Machine-learning estimates, not calculations

hexagonal Be(0001) on rhombohedral La2GeI2(0001) / ML-estimated r2SCAN+rVV10 (remark: this method failed a lab check: work of separation) / ideal work of separation (W_sep) 0.3 J/m^2
R-3 CaPdF6(01-12) on I41/amd YPO4(110) / ML-estimated r2SCAN+rVV10 / ideal work of separation (W_sep) 0.6 J/m^2
Pm-3m BaMoO3(100) on P-4m2 Ga2AsP(112) [zincblende (110)] / ML-estimated r2SCAN+rVV10 (remark: this method failed a lab check: work of separation) / ideal work of separation (W_sep) 0.9 J/m^2
PbFCl-type LaSF(101) on cubic GaAs(100) / ML-estimated r2SCAN+rVV10 / ideal work of separation (W_sep) 0.9 J/m^2
CsCl-type NdZn(111) on tetragonal SnO(001) / ML-estimated r2SCAN+rVV10 (remark: this method failed a lab check: work of separation) / ideal work of separation (W_sep) 1.3 J/m^2
cubic Li2Te(110) on monoclinic HgCdO2(010) / ML-estimated r2SCAN+rVV10 / ideal work of separation (W_sep) 1.1 J/m^2
cubic TmMg(100) on tetragonal ZrO2(100) / ML-estimated r2SCAN+rVV10 (remark: this method failed a lab check: work of separation) / ideal work of separation (W_sep) 1.9 J/m^2
monoclinic MgWO4(010) on SiO2(100) [I-42d] / ML-estimated r2SCAN+rVV10 / ideal work of separation (W_sep) 1.4 J/m^2
cubic BP(110) on cubic KCl(110) / ML-estimated r2SCAN+rVV10 / ideal work of separation (W_sep) 0.4 J/m^2
film of Ni(111) on Ti2N(111) (anti-rutile type) / ML-estimated r2SCAN+rVV10 (remark: this method has passed no lab check, and failed one on pairs that react) / separation work 3.7 J/m^2
tetragonal SrGa4(112) on cubic TbHg(111) / ML-estimated r2SCAN+rVV10 / ideal work of separation (W_sep) 2 J/m^2
tetragonal TiAlN2(001) [rock salt (100)] on chalcopyrite AgAlTe2(103) / ML-estimated r2SCAN+rVV10 (remark: this method failed a lab check: work of separation) / ideal work of separation (W_sep) 1.1 J/m^2
tetragonal Mo5Si3(110) on orthorhombic PbO(100) / ML-estimated r2SCAN+rVV10 (remark: this method failed a lab check: work of separation) / ideal work of separation (W_sep) 0.9 J/m^2
rhombohedral Pd20Te7(01-12) on monoclinic HfTe3(001) / ML-estimated r2SCAN+rVV10 / ideal work of separation (W_sep) 1 J/m^2
Fm-3m LiF(100) on P21/m Bi2In4S9(100) / ML-estimated r2SCAN+rVV10 / ideal work of separation (W_sep) 0.2 J/m^2
hexagonal Ti2GaC(0001) on L-Mg2NF(101) / ML-estimated r2SCAN+rVV10 (remark: this method failed a lab check: work of separation) / ideal work of separation (W_sep) 1.4 J/m^2
SiO2(100) [P41212] on monoclinic Gd3BiO3(20-1) / ML-estimated r2SCAN+rVV10 / ideal work of separation (W_sep) 2.5 J/m^2
fcc Ni(110) on orthorhombic NiSi(001) / ML-estimated r2SCAN+rVV10 / ideal work of separation (W_sep) 4.5 J/m^2
CrB-type NiB(111) on cubic HfRu(111) / ML-estimated r2SCAN+rVV10 / ideal work of separation (W_sep) 4.3 J/m^2
I4/mmm SrGa4(112) on P4/nmm LaSF(001) / ML-estimated r2SCAN+rVV10 (remark: this method failed a lab check: work of separation) / ideal work of separation (W_sep) 0.7 J/m^2
orthorhombic Ag2BaSnSe4(001) on orthorhombic Cd2GeAs4(001) / ML-estimated r2SCAN+rVV10 / ideal work of separation (W_sep) 0.5 J/m^2
trigonal Ti2O(0001) on cubic ZnFe2O4(111) / ML-estimated r2SCAN+rVV10 (remark: this method failed a lab check: work of separation) / ideal work of separation (W_sep) 4 J/m^2
hexagonal AlB2(10-11) on MoSi2-type TaNi2(001) / ML-estimated r2SCAN+rVV10 / ideal work of separation (W_sep) 3.8 J/m^2
α-Pt2Si(100) on hexagonal Co(10-11) / ML-estimated r2SCAN+rVV10 / ideal work of separation (W_sep) 4 J/m^2
413 MAX phase AlTi4N3(0001) on cubic ThN(100) / ML-estimated r2SCAN+rVV10 / ideal work of separation (W_sep) 2.3 J/m^2
cubic ScAl3(110) on orthorhombic SrRuO3(100) / ML-estimated r2SCAN+rVV10 / ideal work of separation (W_sep) 3.5 J/m^2
film of RuAl(110) on Li2O(111) (antifluorite type) / ML-estimated r2SCAN+rVV10 (remark: this method failed a lab check: a work of adhesion's change between two substrates) / separation work 0.7 J/m^2
fcc Cu(110) on sulvanite-type Cu3TaTe4(110) / ML-estimated r2SCAN+rVV10 (remark: this method failed a lab check: work of separation) / ideal work of separation (W_sep) 1.1 J/m^2
Tl(0001) on Ta2O5(111) (B-type pentoxide structure) / ML-estimated r2SCAN+rVV10 (remark: this method failed a lab check: a work of adhesion's change between two substrates) / separation work 0.5 J/m^2
cubic NbC(100) on orthorhombic Ru4Si3(001) / ML-estimated r2SCAN+rVV10 / ideal work of separation (W_sep) 2.9 J/m^2
Fm-3m LaMg3(100) on I41/a CaZnF4(001) / ML-estimated r2SCAN+rVV10 (remark: this method failed a lab check: work of separation) / ideal work of separation (W_sep) 1.8 J/m^2
rhombohedral Ti8C5(01-12) on orthorhombic Ba3P4(110) / ML-estimated r2SCAN+rVV10 (remark: this method failed a lab check: work of separation) / ideal work of separation (W_sep) 1.8 J/m^2